These calculated values have been blurred a little, so none is exact

{"formula": "α-Al2O3", "sg": "R-3c", "case": "Ge on Al's site next to Ge on Al's site", "xc": "approximate HSE06", "pairing energy (> 0 is attractive) for (Ge(Al)–Ge(Al)) (q = -2) formed from Ge(Al) (q = -1) + Ge(Al) (q = -1) [eV]": -0.01}
{"formula": "baddeleyite-type hafnium oxide", "case": "Sc–Zr defect pair (Sc(Hf)–Zr(Hf))", "xc": "approximate HSE06", "pairing energy (> 0 is attractive) for neutral pair from neutral constituents [eV]": -0.74}
{"formula": "HZO", "sg": "Pc, #7", "case": "La–Y defect pair (La(Hf)–Y(Hf)), long-range-ordered alloy", "xc": "approximate HSE06", "remark": "the host may rearrange around La_Hf–Y_Hf(+1); the host may rearrange around La_Hf(+1)", "pairing energy (> 0 is attractive) for (La(Hf)–Y(Hf)) (q = +1) formed from La(Hf) (q = +1) + Y(Hf) (q = 0) [eV]": 0.79}
{"formula": "alpha-gallium nitride", "case": "Be–Li defect pair (Be(Ga)–Li(i))", "xc": "approximate HSE06", "pairing energy (> 0 is attractive) for (Be(Ga)–Li(i)) (q = 0) formed from Be(Ga) (q = -1) + Li(i) (q = +1) [eV]": 0.76}